Machine-learning estimates, not calculations

Q: What does ML-predicted HSE give for a Be–As defect pair (Be(i)–As(C)) in C [Fd-3m, #227] (remark: shallow levels aren't counted)?
A: The transition level above valence band (0/-1) is 5.19 eV.

Q: What does ML-predicted HSE give for a Ga–C defect pair (Ga(In)–C(In)) in bixbyite In2O3 [Ia-3, #206]?
A: The binding energy (positive if they attract) (C_In(+2) + Ga_In(0) → C_In–Ga_In(+2)) is 0.54 eV.

Task: estimate the ML-predicted HSE result for O on N's site next to Sb on Si's site in β-Si3N4 [P63/m].
Answer: binding energy (positive if they attract) (O_N(+1) + Sb_Si(-1) → O_N–Sb_Si(0)) 2.46 eV

Task: estimate the surrogate HSE result for a Li–Ag defect pair (Li(i)–Ag(Ge)) in diamond-cubic Ge (remark: shallow levels aren't counted).
Answer: transition level below conduction band (0/-1) 0.44 eV